Neither calculated nor measured, every value below is a machine-learned model's estimate of what the named method would find. Some random noise has been added.

For an interface between Ta2Si and SiGe(001) containing a single Pd interstitial (remark: an idealized interface), the interface segregation energy (referenced to the dopant inside the semiconductor, negative if the best interface site attracts it) at the ML-DFT (r2SCAN) level of theory is -1.6 eV.
Turning to one Ru atom in an interstitial position at the MoNi3/Si(110) interface (remark: an idealized interface), the ML-DFT (r2SCAN) segregation energy (negative when the best interface site is more stable than a site inside the semiconductor) amounts to -2.34 eV.
For the segregation energy (best interface site versus semiconductor bulk, negative values favour pile-up) for C at an interstitial site at the interface of Yb3Si5 on Ge(001) (remark: an idealized interface), the ML-DFT (r2SCAN) value is about -1.7 eV.
Using ML-DFT (r2SCAN), we find that the segregation energy (dopant energy at the best interface site minus that inside the semiconductor) for the Au_i defect at the interface of PdTe (relaxed from COD 1538227) on Si(111) (remark: an idealized interface) is -2.1 eV.
Within the ML-DFT (r2SCAN) approximation, the segregation energy for an interstitial Sc atom at the Er3Si5/Si(110) interface (remark: an idealized interface) takes the value -2.27 eV.
The ML-DFT (r2SCAN) dopant segregation energy (best interface site relative to the semiconductor interior, negative if the interface is preferred) for As substituting for Si at the boundary between SiGe(110) and a film of Ca (remark: an idealized interface) is -1.28 eV.
Based on ML-DFT (r2SCAN), the segregation energy per atom (most stable interface position minus a position inside the semiconductor) for one Cu atom in an interstitial position at the interface between MoB (relaxed from COD 9008953) and SiGe(001) (remark: an idealized interface) is estimated at -1.54 eV.
Applied to W on Si(110) with interstitial Fe at the interface (remark: an idealized interface), ML-DFT (r2SCAN) gives the bulk-to-interface segregation energy as -2.07 eV.
Estimated segregation energy for the Ru_i defect placed at the Cu-on-Si(001) interface (remark: an idealized interface) (ML-DFT (r2SCAN)): -2.14 eV.
Note on an interface between Os and Si(111) containing Te substituting for Si (remark: an idealized interface): segregation energy per dopant atom with ML-DFT (r2SCAN) is -1.3 eV.
